Output of a DFT surrogate for real and hypothetical materials.

YSe2 (P21/c), (100) surface, from the bulk band edges by ML-HSE06 => ionization energy 5.6 eV
yttrium oxyfluoride (YOF) (#129), (0 0 1)-oriented surface, from the bulk band edges by ML-r2SCAN+rVV10 => ionization energy 7.7 eV
zirconium tungstate (ZrW$_{2}$O$_{8}$) (#164), (01-12)-oriented surface, from the bulk band edges by ML-HSE06 => ionization energy 9.8 eV
Ca3Ga2As4 (C2/c), (11-2) surface, from the bulk band edges by ML-r2SCAN+rVV10 => ionization energy 3.8 eV
strontium chromium fluoride (SrCrF$_{5}$) (#19), (0 0 1)-oriented surface, from the bulk band edges by ML-HSE06 => ionization energy 7.8 eV
As18 Ba3 C2 Mg2 N4 (#12), (2 0 -1)-oriented surface, from the bulk band edges by ML-HSE06 => ionization energy 4.7 eV
wurtzite-stannite Cu$_{2}$HgSiS$_{4}$, (1 1 1)-oriented surface, from the bulk band edges by ML-r2SCAN => ionization energy 5.1 eV
lanthanum scandate (LaScO$_{3}$) (#221), (1 1 0)-oriented surface, from the bulk band edges by ML-HSE06 => ionization energy 6.7 eV
TlTaS3 (Pnma), (001) surface, from the bulk band edges by ML-r2SCAN => ionization energy 5.6 eV
B2 O5 V2 (#33), (0 1 0)-oriented surface, from the bulk band edges by ML-r2SCAN+U => ionization energy 3.9 eV
potassium oxopentachlororhenate(V) (K$_{2}$ReOCl$_{5}$) (#62), (1 2 1)-oriented surface, from the bulk band edges by ML-r2SCAN+rVV10 => ionization energy 5.8 eV
barium pyrocarbonate (BaC$_{2}$O$_{5}$) (#62), (2 1 0)-oriented surface, from the bulk band edges by ML-r2SCAN => ionization energy 7.0 eV